Approximate values from a learned model for materials that may not exist (not first-principles results)

| Crystal | Symmetry | Functional | Direct absorption at 589 nm [per μm] |
|---|---|---|---|
| orthorhombic FeBi4O10 | Pnc2, #30 | ML-r2SCAN+U shifted to the HSE06 gap | 10.9 |
| monoclinic Rb4Sc2O5 | Cm, #8 | ML-r2SCAN shifted to the HSE06 gap | 0.0 |
| monoclinic Tl2PbZnS4 | P21/c, #14 | ML-r2SCAN shifted to the HSE06 gap + SOC | 12.3 |
| Rb4AgF5 | I4 | ML-r2SCAN shifted to the HSE06 gap | 0.0 |
| orthorhombic MgI2·8H2O | Cmce, #64 | ML-r2SCAN+rVV10 shifted to the HSE06 gap | 0.0 |
| monoclinic NaVF6 | C2/m, #12 | ML-r2SCAN shifted to the HSE06 gap | 0.0 |
| monoclinic RbTaTlBr6 | C2, #5 | ML-r2SCAN+rVV10 shifted to the HSE06 gap | 0.1 |
| orthorhombic GeBi2Te3WO17 | Cmm2, #35 | ML-r2SCAN shifted to the HSE06 gap + SOC | 0.0 |
| ThZr3S8 | R-3m | ML-r2SCAN+rVV10 shifted to the HSE06 gap | 0.1 |
| tetragonal BaCa9Si7B2O27 | I4/mmm, #139 | ML-r2SCAN shifted to the HSE06 gap | 0.0 |
| orthorhombic RbTeTaO6 | Imma, #74 | ML-r2SCAN shifted to the HSE06 gap + SOC | 0.0 |
| NaRbTeF6 | P3 | ML-r2SCAN shifted to the HSE06 gap | 0.0 |
| K3TeS2 | P-62m | ML-r2SCAN+rVV10 shifted to the HSE06 gap | 0.2 |
| C15H11IO4 | P21 | ML-r2SCAN+rVV10 shifted to the HSE06 gap | 0.0 |
| Cs4MgCdSi2 | C2/m | ML-r2SCAN shifted to the HSE06 gap | 35.0 |
| triclinic C24H24KN6O8S2 | P-1, #2 | ML-r2SCAN+rVV10 shifted to the HSE06 gap | 0.0 |
| monoclinic Ag(H2SO4)(HSO4) | P21/c, #14 | ML-r2SCAN shifted to the HSE06 gap | 0.0 |
| Cu3Si5Ge4Bi3O33 | P-1 | ML-r2SCAN shifted to the HSE06 gap | 0.1 |
| orthorhombic Gd4Mg7Zn9Se12O46 | Pbcm, #57 | ML-r2SCAN shifted to the HSE06 gap | 0.0 |
| orthorhombic Ta4VO12 | Immm, #71 | ML-r2SCAN+U shifted to the HSE06 gap | 0.0 |
| Bi2CaMnO6 | P21/c | ML-r2SCAN+U shifted to the HSE06 gap | 0.0 |
| tetragonal SrMgSbH | P4/nmm, #129 | ML-r2SCAN shifted to the HSE06 gap + SOC | 0.8 |
| triclinic Sr3La3N5 | P-1, #2 | ML-r2SCAN shifted to the HSE06 gap | 9.5 |
| monoclinic Al8Te4SeS7 | C2/m, #12 | ML-r2SCAN+rVV10 shifted to the HSE06 gap | 0.0 |